Note: every value here is a machine-learned estimate of the named method's result; none was calculated or measured. Some random noise has been added.

In the ML-estimated r2SCAN description of Bi at a site normally held by Si located at the SiGe(100)/OsO$_{2}$ boundary (remark: an idealized interface), the bulk-to-interface segregation energy is about -1.1 eV.
What does ML-estimated HSE06 give for the interstitial detachment energy (cost of moving the added interstitial far from the cluster, all species neutral) of interstitial Ta attached to a vacant site bordered by three Be in substitutional positions in diamond-cubic Ge (Fd-3m, #227)? about 2.57 eV.
Applied to the Be-on-W substitution and the Ca_W substitutional defect side by side in single-layer WSe$_{2}$ (remark: all defects neutral), ML-estimated HSE06 gives the defect-defect binding energy as 1.6 eV.
Note that the ML-estimated r2SCAN relaxed separation work for the Cd(0001)/rhenium diboride-structured ReB$_{2}$(10-10) interface after the addition of 8.3 atoms of S per square nanometre (remark: not checked against measurements) is 0.5 J m-2.
When the W(110)/TaN(10-10) (tungsten carbide type) junction incorporating an amount of H equivalent to 0.17 ML (remark: this method has passed no lab check, and failed one on pairs that react) is treated with ML-estimated r2SCAN+rVV10, the relaxed work of separation (cost per unit area of detaching the film, with the impurity on the more favourable face) is about 3.12 J m-2.
Q: What is the ML-estimated HSE06 association energy (energy cost of separating the pair) for neutral pair from neutral constituents for substitutional F adjacent to a S interstitial in α-Ge? A: about 2.6 eV.
What does ML-estimated HSE06 give for the binding energy (neutral defects, positive means attraction) of the Sc-Sn pair (Sc(Si)–Sn(Ge)) in zincblende Si0.5Ge0.5 (compositionally ordered alloy)? 0.2 eV.
For a substitutional P atom in the interfacial region of Os/Ge(100) (remark: an idealized interface), we find the ML-estimated r2SCAN segregation energy (negative when the best interface site is more stable than a site inside the semiconductor) to be -1.46 eV.
The ML-estimated HSE06 functional places the binding energy Eb (positive means attraction) for neutral defects for a pair made of an interstitial gold atom and substitutional niobium on the calcium site in cubic calcium difluoride at 4.53 eV.
When rock salt-structured SrO(110) covered first with 13.4 Si atoms per square nanometre and then with Ru(0001) (remark: not checked against measurements) is treated with ML-estimated r2SCAN, the relaxed separation work (lower of the values for leaving the impurity on the film or on the substrate) is about 1.7 J m-2.
The minimum segregation energy (interface minus semiconductor interior, at the most favourable site) that ML-estimated r2SCAN assigns to the Sb_Ge substitutional defect at the interface that Ge(100) forms with Pd (remark: an idealized interface) is -0.9 eV.
The best-site segregation energy (interface minus semiconductor interior) for substitutional Ga located at the Si(111)/W$_{5}$Si$_{3}$ (W5Si3 type) boundary (remark: an idealized interface), according to ML-estimated r2SCAN, is -0.9 eV.
The relaxed adhesion energy (work per area to split the interface, minimized over which surface keeps the impurity) that ML-estimated r2SCAN assigns to the Pb(001)-on-ζ-Fe2N-structured Mo$_{2}$C(101) interface carrying Cl impurities at 8.6e14 cm⁻² (remark: not checked against measurements) is 0.0 J m-2.
Using ML-estimated r2SCAN+rVV10, we find that the relaxed work of separation for a film of Sc(0001) on B-terminated aluminium diboride-structured HfB$_{2}$(0001) with an amount of N equivalent to 0.57 ML at the interface (remark: this method has passed no lab check, and failed one on pairs that react) is 3.5 J m-2.
Applied to the (Fe_Si + Re_Si) complex in zinc-blende Si0.5Ge0.5 (#216, an ordered alloy), ML-estimated HSE06 gives the binding energy Eb for neutral defects (> 0 is attractive) as 0.8 eV.
What does ML-estimated HSE06 give for the association energy (positive means attraction) for neutral pair from neutral constituents of the (Si_O–Li_i) defect complex in C-type Y2O3? 2.9 eV.
